Neural-network predictions for known or invented materials

ML-RPBE gives a Sn$_{7}$S$_{4}$(001) slab (space group P2$_{1}$2$_{1}$2, #18) an energy of oxygen adsorption with the revised Perdew–Burke–Ernzerhof (RPBE) functional of 0.76 eV.
ML-RPBE gives a Ni$_{4}$Rh$_{9}$(100) slab (space group C2/m, #12) an energy of carbon adsorption with the revised Perdew–Burke–Ernzerhof (RPBE) functional of 1.54 eV.
ML-RPBE predicts that the (100) surface of CaCu3Ir4O12 (space group Im-3) has an energy of hydrogen adsorption with the revised Perdew–Burke–Ernzerhof (RPBE) functional of -1.05 eV.
an ML model of the study of adsorption in HSE06 (starting from r2SCAN's structures) predicts that an Ag$_{6}$ZnSn(010) slab (space group Pnma, #62) has an energy of adsorption of OH from the Heyd–Scuseria–Ernzerhof (HSE06) functional of 0.25 eV.
ML-RPBE gives the (110) surface of Ta15W (space group Pm-3m) an energy of oxygen adsorption with the revised Perdew–Burke–Ernzerhof (RPBE) functional of -2.40 eV.
an ML model of the study of adsorption in HSE06+D4 (starting from r2SCAN's structures) predicts that a CaPdAu(011) slab (space group Imma, #74) has a fluorine adsorption energy E$_{ads}$ at the HSE06-D4 level of -2.16 eV.
ML-RPBE gives an YAg$_{8}$Zn$_{4}$(103) slab (space group I4/mmm, #139) an energy of chlorine adsorption with the revised Perdew–Burke–Ernzerhof (RPBE) functional of -1.74 eV.
ML-RPBE gives a Hf$_{5}$In$_{11}$Pd$_{6}$Pt$_{6}$(02-27) slab (space group R-3m, #166) an energy of hydrogen adsorption with the revised Perdew–Burke–Ernzerhof (RPBE) functional of -0.40 eV.
ML-RPBE gives a Th$_{5}$Te$_{4}$(131) slab (space group Fmmm, #69) a RPBE adsorption energy of OH of -1.75 eV.
ML-RPBE predicts that a PrVC$_{2}$(01-12) slab (space group R-3m, #166) has an energy of nitrogen adsorption with the revised Perdew–Burke–Ernzerhof (RPBE) functional of -0.79 eV.
ML-RPBE gives the (100) surface of Nb6HgBi (space group Cmcm) a RPBE adsorption energy of COOH of -1.45 eV.
ML-RPBE predicts that a TaPd$_{2}$(101) slab (space group Immm, #71) has a RPBE adsorption energy of OH of -1.00 eV.
ML-RPBE predicts that the (21-1) surface of Ba2IrRh3N6O6 (space group Pm) has an energy of hydrogen adsorption with the revised Perdew–Burke–Ernzerhof (RPBE) functional of -0.80 eV.
an ML model of the study of adsorption in HSE06 (starting from r2SCAN's structures) gives a BaTe$_{8}$NbSn$_{26}$AlS$_{5}$(110) slab (space group I4mm, #107) an energy of adsorption of OH from the Heyd–Scuseria–Ernzerhof (HSE06) functional of -0.48 eV.
ML-r2SCAN gives a TiMnSi$_{2}$(011) slab (space group Immm, #71) a DFT-r2SCAN adsorption energy of atomic hydrogen of -0.70 eV.
an ML model of the study of adsorption in HSE06+D4 (starting from r2SCAN+rVV10's structures) gives the (001) surface of BiHoSe3 (space group Pnma) a HSE06-D4 adsorption energy of H$_{2}$O of -0.70 eV.